Calculated results with some random noise added

According to approximate HSE06, the V_Si-Li_i complex in diamond cubic Si has a complex binding energy for total charge +1 of 0.55 eV.